## gold gallium telluride AuGa5Te8 [C2]
ML-hybrid DFT (HSE06) results
predicted band gap: 0.70 eV

## fcc Pt (111)/rhombohedral LiNbO3 (11-20) contact
ML-r²SCAN+rVV10 with HSE06 band edges results
remark: this method failed a lab check
electron barrier: 1.59 eV

## rhombohedral KHoS2 (10-14)/cubic ZnSe (111)A
ML-r²SCAN+rVV10 results
remark: this method failed a lab check
work of separation: 0.82 J/m²

## Ag2Ga2Se3S [C2]
ML-r²SCAN+rVV10 results
remark: without LO-TO splitting
top optical phonon: 337 cm-1

## Cu [Fm-3m], dilute Te solute
ML-DFT (r2SCAN) results
heat of solution from its element: 1.29 eV

## Al6Au9SeO2 [P4mm]
ML-r²SCAN+rVV10 results
energy of formation: -0.84 eV/atom

## a-Ge21Sb28Te51
ML-r²SCAN with HSE06's shift results
remark: a learned potential made the glass; this method failed a lab check
predicted Tauc gap: 0.50 eV

## Ti3Au on SiGe(110)
ML-DFT (r2SCAN) results
interface energy: 0.06 J/m²

## amorphous 86.4Al2O3-4.9B2O3-5.8SiO2-2.9Li2O (mol%)
ML-r²SCAN with HSE06's shift results
remark: a learned potential made the glass; this method failed a lab check
predicted Tauc gap: 5.67 eV

## yttrium ruthenium oxide Y2RuO7 [Cmcm], (041)-oriented surface
ML-r²SCAN+rVV10 results
surface energy: 0.68 J/m2

## barium silver gold oxide Ba4AgAuO6 [Cmcm], O_i center
ML-r²SCAN with HSE06 band edges results
remark: further charges may be stable
transition level above valence band (0/-1): 1.32 eV

## Bi solute in Cu at 500 K
ML-DFT (r2SCAN) results
free energy of segregation to grain boundaries: -1.04 eV